Estimates, from a fitted model

# ML-estimated Debye temperature [kelvins]; ML-estimated volume per atom [Å³]; ML-estimated modulus of elasticity [GPa]; ML-estimated formation enthalpy [eV/atom]; ML-estimated bulk modulus [GPa]
Hf0.2Zr0.8Cl4: 172 27.8 19.5 -2.05 12.2
LaCoC2: 446 13.84 180 -0.34 148
Hg2SiO4: 227 13.71 69 -1.60 87
V10Fe2Te3BrO27: 383 13.39 91 -2.11 70
VLaRuO (space group P4/nmm): 293 16.43 131 -1.56 125
Ta4S10: 236 20.2 70 -1.01 41.2
Sr2ZnAs2: 272 27.1 71 -1.05 48.4
Lu0.2Ga0.8S: 245 22.0 60 -1.32 40.2
LaRuC2: 385 14.78 170 -0.31 161
Na2Cr3As3: 246 18.83 61 -0.39 46.9
SiRuSb: 392 17.71 207 -0.37 143
Co0.15Pb0.85Br2 (space group Pnma): 122 30.7 20.7 -0.91 21.2
MnIr2Pd: 347 14.10 311 -0.17 227
Ta0.88Sc0.12: 243 18.67 161 0.01 165
Li5Sr2O6: 542 11.03 127 -2.15 80
LaSiRh: 210 21.4 59 -1.00 102
TmBaCoO4: 358 13.72 152 -2.83 121
SrTe0.25Se0.75: 243 31.8 67 -2.24 43.8
YSb2Pd2: 203 21.0 68 -0.87 92
Ta3S: 276 16.55 233 -0.53 219
Ba5Ca2Ga4As4P4: 253 27.3 70 -1.04 45.4
CsMn0.06Ni1.94Se2 (space group I4/mmm): 155 23.6 35.1 -0.63 30.5
Hf2GeC: 376 15.50 247 -0.92 190
K7Mn3Cl19: 191 25.4 18.9 -1.65 15.1
CoMo3N7: 466 11.86 182 -0.18 142
MgAs2: 267 23.9 52 -0.41 41.1
TaSe1.6Te0.4: 178 22.8 65 -0.81 48.4
Co0.03Fe0.97F2: 426 12.10 90 -2.46 101
Cr2.1Fe0.9Si: 669 11.35 361 -0.24 190
Ca0.06Li0.94 (space group Im-3m): 294 23.0 9.1 -0.01 12.4
Nb0.7Sc0.3 (space group Im-3m): 231 19.68 72 -0.02 121
Cl13Eu: 140 28.7 11.9 -0.75 9.4